# Machine-learning estimates for real and hypothetical materials (not first-principles results)

1. Pu<sub>2</sub>P<sub>2</sub>S<sub>6</sub> (space group P2<sub>1</sub>/c, No. 14): ML-DFT (r2SCAN) B<sub>0</sub> 42 GPa
2. ErFeRu (space group Imma), (112) surface: ML-DFT-PBEsol work function φ 3.7 eV
3. PbF<sub>4</sub>(001) (I4/mmm)/CuAlS<sub>2</sub>(110) (I-42d) stack: ML-r2SCAN+rVV10 with HSE06 band edges hole barrier from PbF<sub>4</sub> into CuAlS<sub>2</sub> -2.9 eV
4. As9F (space group R3): ML-DFT (r2SCAN) (remark: without LO-TO splitting) highest phonon wavenumber at q = 0 (without LO–TO splitting) 363 cm⁻¹
5. LaDyOSe2 (space group P4/nmm): ML-hybrid DFT (HSE06) (remark: 4f levels left out) predicted electronic band gap 1.1 eV
6. La<sub>4</sub>Zr<sub>3</sub>O<sub>12</sub> (space group P31c, No. 159): ML-r2SCANh optical dielectric constant 4.4
7. Ca<sub>3</sub>TiAl<sub>4</sub>W<sub>2</sub> (space group P4, No. 75): ML-DFT (r2SCAN) bare plasma frequency ω<sub>pl</sub> 2.7 eV
8. S<sub>6</sub>H<sub>5</sub>N<sub>2</sub>Br (space group P-1, No. 2): ML-r2SCAN+rVV10 shear modulus 6 GPa